Task: estimate the ML-r²SCAN result for NaLa2PaO6 (space group P1).
Answer: predicted energy gap 3.62 eV